| Crystal | Symmetry | Case | Functional | Remark | Charge-state transition level (1+/0) referenced to the VBM [eV] |
|---|---|---|---|---|---|
| K3AgO2 | Ibam | V_O | ML-r2SCAN with HSE06 band edges | further charges may be stable | 1.05 |
| CuGa3As2Te2 | P-4m2 | Te on As's site | ML-HSE06 | further charges may be stable | 0.96 |
| ZnS | P6_3mc | P_S | ML-HSE06 | further charges may be stable | 0.43 |
| double perovskite Ba2TmNbO6 | - | Tb_Ba | ML-r2SCAN with HSE06 band edges | further charges may be stable; 4f levels left out | 4.04 |